# Values estimated by a neural network for known or invented materials (not simulated directly)

[ML-r²SCAN+rVV10 with HSE06 band edges] Al(111) coating on rutile-structured MgF₂(100): n-type Schottky barrier = 2.08 eV
[ML-HSE] Na₃Ni(VO₄)(CO₃) (space group P2₁/m): ΔHf = -1.97 eV atom⁻¹